Within ML-DFT-r2SCAN, YLi2ScO4 in C2/m (at 300 K) is found to have a lattice contribution to the thermal diffusivity of 1.4 mm²/s.

Within ML-DFT-r2SCAN, CdInAsS in R3m, No. 160 (T = 300 K) is found to have a lattice contribution to the thermal diffusivity of 9 mm²/s.

beta-Zr2N2S (T = 300 K) was studied in ML-DFT-r2SCAN, where its lattice contribution to the thermal diffusivity equals 9 mm²/s.

Within ML-DFT-r2SCAN, lithium dihydrogen phosphate in Pna21, No. 33 (T = 300 K) is found to have a lattice contribution to the thermal diffusivity of 1.2 mm²/s.

Within ML-DFT-r2SCAN, CuTiSnO5 in Cc, No. 9 (T = 300 K) is found to have a lattice contribution to the thermal diffusivity of 1.9 mm²/s.

Rb6Sr4NpPaO12 in C2/m, No. 12 (T = 300 K) was studied in ML-DFT-r2SCAN, where its lattice contribution to the thermal diffusivity equals 1.2 mm²/s.

Within ML-r2SCAN+rVV10, Ga2Se5 in Cc, No. 9 (T = 300 K) is found to have a lattice contribution to the thermal diffusivity of 1.6 mm²/s.

CaVO4 in I41md (at 300 K) was studied in ML-r2SCAN+U, where its lattice contribution to the thermal diffusivity equals 0.9 mm²/s.

Within ML-r2SCAN+rVV10, Cu3TaTe3S in R3m, No. 160 (T = 300 K) is found to have a lattice contribution to the thermal diffusivity of 3.3 mm²/s.

indium oxyhydroxide in Pmn21, No. 31 (T = 300 K) was studied in ML-DFT-r2SCAN, where its lattice contribution to the thermal diffusivity equals 7 mm²/s.

As3SeS3 in P21/m (at 300 K) was studied in ML-r2SCAN+rVV10, where its lattice contribution to the thermal diffusivity equals 0.8 mm²/s.

Within ML-DFT-r2SCAN, hafnium pyrophosphate in P21/c, No. 14 (T = 300 K) is found to have a lattice contribution to the thermal diffusivity of 0.9 mm²/s.

Within ML-r2SCAN+rVV10, Pb4Cl7F in P21/c, No. 14 (T = 300 K) is found to have a lattice contribution to the thermal diffusivity of 0.35 mm²/s.

SrYLiTe2S in Cmcm, No. 63 (T = 300 K) was studied in ML-r2SCAN+rVV10, where its lattice contribution to the thermal diffusivity equals 1.5 mm²/s.

Within ML-DFT-r2SCAN, Sr2Ge3O8 in C2/m, No. 12 (T = 300 K) is found to have a lattice contribution to the thermal diffusivity of 2.3 mm²/s.

Within ML-DFT-r2SCAN, Na5Fe2Se4Cl in I4mm, No. 107 (T = 300 K) is found to have a lattice contribution to the thermal diffusivity of 0.7 mm²/s.

Within ML-DFT-r2SCAN, Y2B2PbO8 in P21/c (at 300 K) is found to have a lattice contribution to the thermal diffusivity of 1.4 mm²/s.

Nb2FeNiSn2 in I-42d, No. 122 (T = 300 K) was studied in ML-DFT-r2SCAN, where its lattice contribution to the thermal diffusivity equals 8 mm²/s.

CsMgGaTe3 in Cm, No. 8 (T = 300 K) was studied in ML-r2SCAN+rVV10, where its lattice contribution to the thermal diffusivity equals 0.8 mm²/s.

Within ML-r2SCAN+U, Sr2FePdC6 in R-3 (at 300 K) is found to have a lattice contribution to the thermal diffusivity of 2.1 mm²/s.

Within ML-DFT-r2SCAN, CdInSbS in R3m (at 300 K) is found to have a lattice contribution to the thermal diffusivity of 5 mm²/s.

Sr2TiSiO6 in C2/m, No. 12 (T = 300 K) was studied in ML-DFT-r2SCAN, where its lattice contribution to the thermal diffusivity equals 2.2 mm²/s.

Ba2GeSiAs4 in I-4, No. 82 (T = 300 K) was studied in ML-DFT-r2SCAN, where its lattice contribution to the thermal diffusivity equals 0.7 mm²/s.

Within ML-DFT-r2SCAN, Li2Mg2P3O9N in P213, No. 198 (T = 300 K) is found to have a lattice contribution to the thermal diffusivity of 2.2 mm²/s.

Sm2MgSe4 in Fd-3m, No. 227 (T = 300 K) was studied in ML-r2SCAN+rVV10, where its lattice contribution to the thermal diffusivity equals 2.9 mm²/s.

YScO2(O2) in P2/m (at 300 K) was studied in ML-DFT-r2SCAN, where its lattice contribution to the thermal diffusivity equals 4 mm²/s.

Within ML-DFT-r2SCAN, Gd3YO6 in R-3, No. 148 (T = 300 K) is found to have a lattice contribution to the thermal diffusivity of 5 mm²/s.

Within ML-r2SCAN+rVV10, MnSbSe2Cl in Pnma, No. 62 (T = 300 K) is found to have a lattice contribution to the thermal diffusivity of 0.7 mm²/s.

Within ML-r2SCAN+rVV10, B2SbP in I-42d, No. 122 (T = 300 K) is found to have a lattice contribution to the thermal diffusivity of 70 mm²/s.

Within ML-DFT-r2SCAN, Sr3Mn3V3Si4O26 in P-1, No. 2 (T = 300 K) is found to have a lattice contribution to the thermal diffusivity of 0.9 mm²/s.

LiZnRhF6 in P-31c, No. 163 (T = 300 K) was studied in ML-DFT-r2SCAN, where its lattice contribution to the thermal diffusivity equals 1.4 mm²/s.

SrLa2GeO6 in R3 (at 300 K) was studied in ML-DFT-r2SCAN, where its lattice contribution to the thermal diffusivity equals 1.0 mm²/s.